Machine-learning estimates, not calculations

alumina (Al2O3) (space group R-3c), Sr–vacancy pair moving on the Al sublattice, corundum, -4 charge state | surrogate DFT-r2SCAN | migration barrier: 2.85 eV
silicon carbide (SiC) (space group P6_3mc), migration of the Co interstitial, 4H, +1 charge state | estimated DFT-r2SCAN | migration barrier: 2.19 eV